Estimated by a model fitted to DFT

compound	functional	work of separation [J/m²]
Cmc21 Bi2GeO5(100) on Fm-3m LiF(100)	ML-predicted r2SCAN+rVV10	0.53